Surrogate-model predictions

diamond cubic Si (space group Fd-3m), Be_Si substitutional defect in the first coordination shell of the Pd_Si substitutional defect
functional: ML-estimated HSE06
remark: shallow levels aren't counted
-1/-2 charge-state transition energy above the VBM: 1.09 eV

wurtzite ZnO (space group P63mc), P on Zn's site next to interstitial Mn
functional: ML-estimated HSE06
binding energy (positive if they attract) (P_Zn(+3) + Mn_i(+2) → P_Zn–Mn_i(+5)): -1.88 eV

monoclinic ZrO2 (space group P21/c), Li on Zr's site next to interstitial Co
functional: surrogate HSE06
remark: shallow levels aren't counted
position of the +2/0 level above the VBM: 1.17 eV

C-type Sc2O3, Si on the O sublattice directly beside the Ga-on-O substitution
functional: surrogate HSE06
fixed-charge binding energy for Ga_O(+3) + Si_O(+4) → Ga_O–Si_O(+7): -0.83 eV

3C-SiC, B on Si's site next to S on C's site
functional: surrogate HSE06
association energy for B_Si(-1) + S_C(+2) → B_Si–S_C(+1): 2.1 eV

wurtzite GaN (space group P63mc), C in place of one Ga atom next to Sr in place of one Ga atom
functional: estimated HSE06
pair binding energy (C_Ga(+1) + Sr_Ga(0) → C_Ga–Sr_Ga(+1)): 1.56 eV

Y3Al5O12, interstitial As with charge -1, garnet
functional: ML-predicted r2SCAN
kinetic barrier to long-range diffusion: 0.72 eV

beta-Ga2O3, interstitial F next to interstitial O
functional: estimated HSE06
remark: shallow levels aren't counted
0/-1 level, VBM-referenced: 1.96 eV